Learned estimates of DFT results for real and hypothetical materials (not first-principles results):

At the ML-r2SCAN+U+rVV10 level, Zn3Co4NiSb8O20 (P-62m, no. 189) shows a ΔHf of -1.39 eV atom⁻¹.
According to ML-DFT-PBEsol, BaLaGa2CuAg (P63/mmc, no. 194) has a ΔHf of -0.35 eV atom⁻¹.
At the ML-DFT (LDA) level, Y2NiPt (Pmn21) shows a ΔHf of -0.85 eV atom⁻¹.
According to ML-DFT-r2SCAN, ScVWO7 (P21/c, no. 14) has a ΔHf of -2.77 eV atom⁻¹.